Neural-network predictions for real and hypothetical materials (not first-principles results)

Formula, Space group, Method, Shear modulus G [GPa]
Ba6FeAgIn, P312, ML-r2SCAN meta-GGA, 7